Estimates, from a fitted model

# ML-estimated highest Γ-point phonon frequency [cm⁻¹]; ML-estimated thermal conductivity [W m⁻¹ K⁻¹]
AsCdLi 260 4.37
Yb2Mg2FeGeS8 420 1.41
LuRu4O8 710 5.3
GaO6SbV 840 7.6
CdMoO6Sr2 810 2.12
RhBa0.5Ru0.5AsO0.89F0.11 (#129) 570 5.3
PbTi 200 4.84
MgCuO2 580 10.3
NaAlH2CS5 2400 1.53
BBrO 1600 4.61
Na1.2Y0.05Nb0.95Cl6 370 0.87
Ca0.7Cd0.3H2CClO3 3000 1.35
P2Pt3S8 670 4.01
CsNb2NdO10W 960 1.41
CrIrO7Ta 950 5.7
Si0.97Sb0.03C 880 153
Al4Fe3GdO12 790 5.4
Ca2F6Fe 490 2.40
NaO8P3 (#11) 1300 2.56
Al10O17Sr2 (#227) 940 4.25
Rb2RuCl6 350 0.82
Y0.6H1.9Sc0.4 1300 38.6
SrHo2NiTe5 200 0.86
Tm6ZnCr2S13 390 1.17